- Pt(111) bonded to Ti-ended CaTiO3(010) (orthorhombic perovskite structure): ML-r²SCAN+rVV10 with HSE06 band edges φBn 1.1 eV
- CoAl(110) bonded to BaWO4(101) (scheelite structure): ML-r²SCAN+rVV10 with HSE06 band edges φBn 2.3 eV
- Cu(111) bonded to SiO2(101) (α-cristobalite structure): ML-r²SCAN+rVV10 with HSE06 band edges φBn 3.9 eV
- V(110) bonded to Li2O(111) (antifluorite structure): ML-r²SCAN+rVV10 with HSE06 band edges φBn 3.8 eV
- Fe(110) bonded to CaSnO3(001) (orthorhombic perovskite structure): ML-r²SCAN+rVV10 with HSE06 band edges φBn 0.3 eV
- RuAl(110) bonded to LiYF4(112) (scheelite structure): ML-r²SCAN+rVV10 with HSE06 band edges φBn 4.0 eV
- Ag(001) bonded to SnO2(101) (rutile structure): ML-r²SCAN+rVV10 with HSE06 band edges φBn -0.1 eV
- Co(0001) bonded to MgF2(110) (rutile structure): ML-r²SCAN+rVV10 with HSE06 band edges φBn 3.1 eV
- Sn(100) on LaScO3(001) (orthorhombic perovskite structure): ML-r²SCAN+rVV10 with HSE06 band edges φBn 2.3 eV
- Pb(111) bonded to CaTiO3(100) (orthorhombic perovskite structure): ML-r²SCAN+rVV10 with HSE06 band edges φBn 0.2 eV
- Cu(001) bonded to AlF3(11−20) (rhombohedral trifluoride structure): ML-r²SCAN+rVV10 with HSE06 band edges φBn 1.6 eV
- Ag(001) bonded to LiF(110) (rock salt structure): ML-r²SCAN+rVV10 with HSE06 band edges φBn 6.0 eV
- TiN(001) bonded to MgGa2O4(001) (spinel structure): ML-r²SCAN+rVV10 with HSE06 band edges φBn 0.5 eV
- CoAl(110) on SiC(110) (zinc blende structure): ML-r²SCAN+rVV10 with HSE06 band edges φBn 0.6 eV
- Pd(001) bonded to Na2O(111) (antifluorite structure): ML-r²SCAN+rVV10 with HSE06 band edges φBn 2.5 eV
- Be(0001) bonded to LaInO3(001) (orthorhombic perovskite structure): ML-r²SCAN+rVV10 with HSE06 band edges φBn 1.0 eV
- Pb(001) on BaO-ended BaSnO3(001) (cubic perovskite structure): ML-r²SCAN+rVV10 with HSE06 band edges φBn -0.2 eV
- Li(110) bonded to YVO4(110) (zircon structure): ML-r²SCAN+rVV10 with HSE06 band edges φBn 0.2 eV
- Ce(111) bonded to KBr(110) (rock salt structure): ML-r²SCAN+rVV10 with HSE06 band edges φBn 1.1 eV
- Hf(0001) on Zr-ended SrZrO3(010) (orthorhombic perovskite structure): ML-r²SCAN+rVV10 with HSE06 band edges φBn 1.1 eV
- La(111) bonded to SrHfO3(001) (orthorhombic perovskite structure): ML-r²SCAN+rVV10 with HSE06 band edges φBn 1.0 eV
- In(101) bonded to Al2O3(100) (β-gallia structure): ML-r²SCAN+rVV10 with HSE06 band edges φBn 2.4 eV
- CuZn(110) bonded to BiOCl(001) (matlockite structure): ML-r²SCAN+rVV10 with HSE06 band edges φBn 0.2 eV
- W(110) bonded to Ga2O3(01−12) (corundum structure): ML-r²SCAN+rVV10 with HSE06 band edges φBn 0.9 eV